Estimated by a model fitted to DFT

We ran ML-r2SCAN+rVV10 on P21/c Pb2O3(10-1) on Pnma LaYO3(100) and found that its work of separation is 1.92 J/m2.
We ran ML-r2SCAN+rVV10 on NbAs(103) on top of GeAsSe(001) (remark: this method failed a lab check: work of separation) and found that its work of separation is 0.41 J/m2.
When monoclinic Ga2O3(100) on top of BaZnO2(10-12) is calculated with ML-r2SCAN+rVV10, the work of separation is 1.04 J/m2.
We ran ML-r2SCAN+rVV10 on KH(110) on top of Sr3Sn2O7(100) and found that its work of separation is 0.68 J/m2.
When CoAl(110) on top of NiSi(001) is calculated with ML-r2SCAN+rVV10, the work of separation is 3.57 J/m2.
When PtSe2(0001) on top of SrSi6N8(110) is calculated with ML-r2SCAN+rVV10 (remark: this method failed a lab check: work of separation), the work of separation is 0.48 J/m2.
When Mo3B2(100) on top of WN(10-12) is calculated with ML-r2SCAN+rVV10, the work of separation is 5.31 J/m2.
When Fm-3m YB12(100) on I4/mmm TaNi2(110) is calculated with ML-r2SCAN+rVV10, the work of separation is 4.44 J/m2.
We ran ML-r2SCAN+rVV10 on Cu(110) on top of MnIr(101) and found that its work of separation is 3.31 J/m2.
When Zr(10-10) on top of hexagonal CdS(10-10) is calculated with ML-r2SCAN+rVV10 (remark: this method failed a lab check: work of separation), the work of separation is 2.54 J/m2.
We ran ML-r2SCAN+rVV10 on Cd(0001) on Al2O3(0001) (corundum structure) (remark: this method failed a lab check: a work of adhesion's change between two substrates) and found that its work of separation is 0.63 J/m2.
When R-3m AgScO2(0001) on P-6c2 BaTiSi3O9(0001) is calculated with ML-r2SCAN+rVV10, the work of separation is 1.36 J/m2.